Estimated by a model fitted to DFT

wurtzite GaN, N-site P next to the Cu interstitial | ML-predicted HSE06 | binding energy (isolated defects minus complex) for neutral defects: 0.31 eV
quartz-type GeO2, Ge-site C next to Ge-site Mg | ML-estimated HSE06 | binding energy (isolated defects minus complex) for Fermi level at the host's own trapped hole's level: 0.84 eV
4H-SiC (space group P63mc), Sn on C's site next to interstitial K | ML-estimated HSE06 | binding energy (isolated defects minus complex) for E_F = E_v + E_g/2: 0.3 eV
h-BN, N vacancy defect next to the Li interstitial | estimated HSE06 | binding energy (isolated defects minus complex) for (Vac_N-Li_i)^1+ from Vac_N^0 + Li_i^1+: 1.08 eV